At the ML-r²SCAN level, Ca$_{2}$Ir$_{3}$RhSb$_{4}$ in Pccm shows a σ$_{abs}$/V for a small spherical nanoparticle in water at λ = 700–1350 nm of 6.57 μm²/μm³.
According to ML-r²SCAN, In$_{2}$NiPtSc$_{3}$Zn$_{2}$ in P$\bar{6}$2m has a σ$_{abs}$/V for a small spherical nanoparticle in water at λ = 700–1350 nm of 5.42 μm²/μm³.
According to ML-r²SCAN, LaPd$_{9}$Te$_{2}$ in P4/mmm has a σ$_{abs}$/V for a small spherical nanoparticle in water at λ = 700–1350 nm of 5.57 μm²/μm³.
At the ML-r²SCAN level, Mg$_{3}$NiY$_{3}$ in Imm2 shows a σ$_{abs}$/V for a small spherical nanoparticle in water at λ = 700–1350 nm of 6.15 μm²/μm³.
At the ML-r²SCAN level, Ca$_{2}$Ni$_{3}$Zr in P6$_{3}$/mmc shows a σ$_{abs}$/V for a small spherical nanoparticle in water at λ = 700–1350 nm of 5.76 μm²/μm³.
At the ML-r²SCAN level, MnCoGe2 in Amm2 shows a σ$_{abs}$/V for a small spherical nanoparticle in water at λ = 700–1350 nm of 4.99 μm²/μm³.
According to ML-r²SCAN, Hf$_{2}$N$_{6}$Pb$_{3}$V in C2/m has a σ$_{abs}$/V for a small spherical nanoparticle in water at λ = 700–1350 nm of 6.68 μm²/μm³.
According to ML-r²SCAN, AgBa$_{4}$Pt$_{3}$ in P4/mmm has a σ$_{abs}$/V for a small spherical nanoparticle in water at λ = 700–1350 nm of 5.65 μm²/μm³.
According to ML-r²SCAN, Al$_{2}$Ba$_{2}$Ge$_{3}$ in C2/m has a σ$_{abs}$/V for a small spherical nanoparticle in water at λ = 700–1350 nm of 4.37 μm²/μm³.
At the ML-r²SCAN level, LaPd$_{3}$Sn in P4mm shows a σ$_{abs}$/V for a small spherical nanoparticle in water at λ = 700–1350 nm of 6.08 μm²/μm³.
At the ML-r²SCAN level, GaRh$_{2}$Sc$_{4}$Zn in R$\bar{3}$m shows a σ$_{abs}$/V for a small spherical nanoparticle in water at λ = 700–1350 nm of 9.9 μm²/μm³.
At the ML-r²SCAN level, Co$_{2}$Mg$_{4}$N$_{2}$PdRh in P$\bar{6}$m2 shows a σ$_{abs}$/V for a small spherical nanoparticle in water at λ = 700–1350 nm of 5.09 μm²/μm³.
At the ML-r²SCAN level, Ag$_{9}$Li$_{2}$Zn in P4/mmm shows a σ$_{abs}$/V for a small spherical nanoparticle in water at λ = 700–1350 nm of 0.660 μm²/μm³.
At the ML-r²SCAN level, Au$_{8}$Y in I4/mmm shows a σ$_{abs}$/V for a small spherical nanoparticle in water at λ = 700–1350 nm of 2.83 μm²/μm³.
At the ML-r²SCAN level, AgCa$_{2}$Cu$_{4}$Si$_{3}$ in P$\bar{4}$m2 shows a σ$_{abs}$/V for a small spherical nanoparticle in water at λ = 700–1350 nm of 5.16 μm²/μm³.
At the ML-r2SCAN+rVV10 level, Se2Sb in I4/mmm shows a σ$_{abs}$/V for a small spherical nanoparticle in water at λ = 700–1350 nm of 4.68 μm²/μm³.